# Surrogate-model predictions for real and hypothetical materials

compound & space group & system & theory & energy to exchange two nearby atoms [eV] \\
\hline
NbAs$_2$ (niobium diarsenide) & P2$_1$/c & As_Nb + Nb_As antisite pair, charge: 0 & ML-r²SCAN & 4.7 \\
Y-Mg-Ga-Ir compound Y$_4$Mg$_2$Ga$_6$Ir$_3$ & P$\bar{3}$m1 & Ir_Y + Y_Ir antisite pair, charge: 0 & ML-r²SCAN & 3.1 \\
NaAgZn$_{4}$Sc$_{2}$O$_{8}$ & P6$_{3}$/mmc, hexagonal & one sodium and one scandium atom with their lattice sites swapped, charge: 0 & ML-r²SCAN & 1.1 \\
BeCd3S4 & P-43m & Cd and Be on each other's sites, charge: 0 & ML-r2SCAN+rVV10 & -0.1 \\
cadmium magnesium telluride CdMgTe$_2$ & P$\bar{4}$m2 & Cd_Mg + Mg_Cd antisite pair, charge: 0 & ML-r2SCAN+rVV10 & 0.0 \\
iridium platinum phosphide Ir$_3$Pt$_2$P$_2$ & C2/m & Ir_Pt + Pt_Ir antisite pair, charge: 0 & ML-r²SCAN & 0.2 \\
Y-Pd-Au compound Y$_2$Pd$_2$Au & P4/mbm & Au_Y + Y_Au antisite pair, charge: 0 & ML-r²SCAN & 2.2 \\
HfFeSi3 & C2221 & Si and Fe on each other's sites, charge: 0 & ML-r²SCAN & 2.4 \\
Zr3Cu2 & Pnma & Zr and Cu on each other's sites, charge: 0 & ML-r²SCAN & 1.7 \\
Ba-Mn-Pd compound BaMn$_2$Pd$_2$ & I4/mmm & Pd_Mn + Mn_Pd antisite pair, charge: 0 & ML-r²SCAN & 0.8 \\
Mo7B4N4 & Immm & B and Mo on each other's sites, charge: 0 & ML-r²SCAN & 6.4 \\
barium zirconium oxide Ba$_2$Zr$_7$O$_{16}$ & R$\bar{3}$ & Ba_Zr + Zr_Ba antisite pair, charge: 0 & ML-r²SCAN & 3.6 \\
La$_6$SbTe$_5$ & C2/m & Sb_La + La_Sb antisite pair, charge: 0 & ML-r2SCAN+rVV10 & 6.1 \\
Nb-Pt-Sn compound Nb$_4$Pt$_5$Sn$_5$ & I$\bar{4}$ & Sn_Nb + Nb_Sn antisite pair, charge: 0 & ML-r²SCAN & 2.3 \\
CoMnTeO$_6$ & P2$_1$2$_1$2 & Co_Te + Te_Co antisite pair, charge: 0 & ML-r2SCAN+U+rVV10 & 1.7 \\
Cr3Si & Pm-3n & Cr and Si on each other's sites, charge: 0 & ML-r²SCAN & 2.8 \\
BaAgSeCl & P4/nmm & Ag and Ba on each other's sites, charge: 0 & ML-r²SCAN & 2.6 \\
Ge$_{11}$Si$_{18}$Sb$_3$ & P1 & Sb_Si + Si_Sb antisite pair, charge: 0 & ML-r²SCAN & -0.1 \\
orthorhombic lanthanum cuprate & - & Cu_La + La_Cu antisite pair, charge: 0 & ML-r²SCAN & 3.5 \\
YNi2Cu & Fm-3m & Cu and Y on each other's sites, charge: 0 & ML-r²SCAN & 1.0 \\
PrScSi & I4/mmm & Pr and Sc on each other's sites, charge: 0 & ML-r²SCAN & 1.6 \\
lanthanum scandium sulfide LaSc$_3$S$_6$ & P2$_1$/m & La_Sc + Sc_La antisite pair, charge: 0 & ML-r²SCAN & 1.4 \\
vanadium cobalt silicide VCo$_3$Si$_4$ & R3 & Co/V site exchange, charge: 0 & ML-r²SCAN & 1.2 \\
Ra3Ge4P6 & P21/m & Ra and Ge on each other's sites, charge: 0 & ML-r²SCAN & 3.6 \\